Output of a DFT surrogate for possibly hypothetical materials (not first-principles results).

At the ML-r2SCAN+rVV10 and r2SCAN level, InZnSbTe [R3m] shows a largest shear thickness coupling k2 of 0.1 %.
According to ML-r2SCAN meta-GGA, intermetallic ScHf3Ga4 [Pm] has an interband ε2 (0.75 eV) of 29.8.
According to ML-r2SCAN meta-GGA, Na2Nb4O11 [R-3c] has a distance to the next valence band of 0.002 eV.
At the ML-r2SCAN meta-GGA level, niobium carbide [P-6m2] shows a vibrational free energy (100 K) of 73.6 meV/atom.
At the ML-r2SCAN meta-GGA level, intermetallic Ni2AgGa9 [P4/mmm] shows a transverse sound speed of 1.91 km/s.
According to ML-r2SCAN meta-GGA, Ta4Ir5Ga [Pmmm] has a unscreened plasma energy of free electrons of 5.79 eV.
At the ML-r2SCAN+U level, tin sodium nickel fluoride (SnNa24Ni7F48) [P-1] shows a lead of parallel spins over the best other order of -1 meV per magnetic atom.
According to ML-r2SCAN+rVV10, rubidium superoxide [I4/mmm] has an estimated least direct gap with spin-orbit coupling of 0.66 eV.
At the ML-r2SCAN+rVV10 level, Cu8Li8B9C30P9Cl16 [P2] shows a volume of 13.9 Å³ per atom.
At the ML-r2SCAN meta-GGA level, GaInCdTiO6 [Cmcm] shows a longitudinal sound speed of 6.53 km/s.
According to ML-r2SCAN+rVV10 shifted to the HSE06 gap, Rb4AgGe3Pb9Br27 [Cmmm] has a direct absorption at 589 nm of 0.0 per μm.
At the ML-HSE06+D3 level, hydrogen fluoride [Cmcm] shows a volume of 9.70 Å³ per atom.